Task: estimate the ML-r2SCAN with HSE06 band edges result for Pt on Mg's site in Mg2Ge in Fm-3m (in the growth that favours it most) (remark: further charges may be stable).
Answer: formation energy with Fermi level in mid gap 2.2 eV

Q: What does ML-r2SCAN+rVV10 give for bilayer YPS4 (remark: this method failed a lab check)?
A: The work of separation is 0.22 J/m².

Task: estimate the ML-r2SCAN result for CuFe2S3 in Pnma.
Answer: electronic permittivity by r2SCAN 13

Q: What does ML-PBEsol+U give for Sr₂FeScO₅ (strontium iron scandium oxide) in P2₁/c, #14?
A: The electronic permittivity is 4.5.

Q: What does ML-r2SCAN give for a dilute Sc impurity in 3C-Ag?
A: The heat of solution from its element is -0.5 eV.

Task: estimate the ML-HSE06 on a learned potential's paths result for interstitial oxygen diffusion in Ba₃Sc₄O₉ (barium scandium oxide) in R3̄c, #167 (ion charge: 1, path: the easiest).
Answer: migration barrier 1.0 eV

Q: What does ML-r2SCAN+rVV10 with HSE06 band edges give for a hexagonal aluminum nitride (101̄0)/layered lithium niobite (0001) junction?
A: The valence offset (film less substrate) is -3.8 eV.

Task: estimate the ML-r2SCAN result for the Ti-Gd-Cu compound Ti₆GdCu in I4/mmm, #139.
Answer: formation energy 0.0 eV/atom

Task: estimate the ML-r2SCAN result for Al2 Co2 Pt1 Te8 in P4mm, #99.
Answer: bulk modulus 44 GPa

Task: estimate the ML-r2SCAN+rVV10 result for Sc₆Sn₂BiTe₃ (scandium tin bismuth telluride) in C2/m, #12.
Answer: predicted band gap 0.0 eV

Task: estimate the ML-r2SCANh result for B2 Ca1 Hf7 N12 in Cm, #8 (remark: without LO-TO splitting).
Answer: highest zone-center phonon 1039 cm-1

Task: estimate the ML-HSE06 + SOC result for an AlP₀.₉₃₇₅As₀.₀₆₂₅/AlSb₀.₃₁₂₅As₀.₆₈₇₅ heterostructure, coherently strained to (001)-oriented GaAs₀.₅₆₂₅Sb₀.₄₃₇₅ (remark: this method failed a lab check).
Answer: hole barrier from the first layer into the second -0.5 eV